{"compound": "Ta2CuO6", "space_group": "P4/mmm, No. 123", "method": "ML-r²SCAN", "hole effective mass [m₀]": 2.14}
{"compound": "Be5SeS4", "space_group": "P2_1, No. 4", "system": "carriers: holes", "method": "ML-HSE06 with spin-orbit coupling where it matters, averaged at 300 K, over all directions", "average hole effective mass (HSE06) [m₀]": 0.76}
{"compound": "Na3KTe3Se2", "space_group": "C2/m, No. 12", "method": "ML-r2SCAN+rVV10", "hole effective mass [m₀]": 0.66}
{"compound": "Ba3Sr3Si2Sn4O18", "space_group": "P1, No. 1", "method": "ML-r²SCAN", "hole effective mass [m₀]": 5.2}
{"compound": "N10H8O4", "space_group": "C2/c", "method": "ML-r2SCAN+rVV10", "hole effective mass [m₀]": 8.9}
{"compound": "PbSr3O", "space_group": "R3m, No. 160", "method": "ML-r2SCAN+U", "hole effective mass [m₀]": 0.189}
{"compound": "NbMg8RbCs2Te10S2", "space_group": "P-1, No. 2", "method": "ML-r2SCAN+rVV10", "hole effective mass [m₀]": 1.66}
{"compound": "Al2Ca5Si3O14", "space_group": "C2/c, No. 15", "method": "ML-r²SCAN", "hole effective mass [m₀]": 3.8}
{"compound": "Lu2SeS2", "space_group": "Immm, No. 71", "method": "ML-r²SCAN", "hole effective mass [m₀]": 0.61}
{"compound": "Sc4Ti4Zn3CdGa4O24", "space_group": "P21/c", "method": "ML-r²SCAN", "hole effective mass [m₀]": 4.4}
{"compound": "Ti4Y3SmO14", "space_group": "R-3m, No. 166", "method": "ML-r²SCAN", "hole effective mass [m₀]": 1.58}
{"compound": "ZrAgTeO6", "space_group": "C2/c, No. 15", "method": "ML-r²SCAN", "hole effective mass [m₀]": 2.56}
{"compound": "GaAlSc4N6", "space_group": "I4mm, No. 107", "method": "ML-r²SCAN", "hole effective mass [m₀]": 0.63}
{"compound": "BiSrIO6", "space_group": "P-31c, No. 163", "method": "ML-r²SCAN", "hole effective mass [m₀]": 3.8}
{"compound": "W3Ni2Cs2O12", "space_group": "P-31m, No. 162", "method": "ML-r2SCAN+U", "hole effective mass [m₀]": 6.2}
{"compound": "C7H13ClOPdZn", "space_group": "P-1, No. 2", "method": "ML-r2SCAN+rVV10", "hole effective mass [m₀]": 11.0}
{"compound": "Sr2Na2TeO6", "space_group": "R-3m, No. 166", "method": "ML-r²SCAN", "hole effective mass [m₀]": 3.4}
{"compound": "AgNb4K3Cl24", "space_group": "C2/m, No. 12", "method": "ML-r2SCAN+rVV10", "hole effective mass [m₀]": 7.3}
{"compound": "Ac2HPO2", "space_group": "Imm2, No. 44", "method": "ML-r²SCAN", "hole effective mass [m₀]": 0.87}
{"compound": "Hf2Zn2SrO7", "space_group": "I4/mmm, No. 139", "method": "ML-r²SCAN", "hole effective mass [m₀]": 1.25}
{"compound": "KH2PO2", "space_group": "C2/m, No. 12", "method": "ML-r2SCAN+rVV10", "hole effective mass [m₀]": 4.5}
{"compound": "CoBaP2O7", "space_group": "P2_1/c, No. 14", "method": "ML-r2SCAN+U", "hole effective mass [m₀]": 24.5}
{"compound": "C7H6F2OS", "space_group": "P2_12_12_1, No. 19", "method": "ML-r2SCAN+rVV10", "hole effective mass [m₀]": 8.8}
{"compound": "Li3BO3", "space_group": "P21/c", "method": "ML-r2SCAN+rVV10", "hole effective mass [m₀]": 5.9}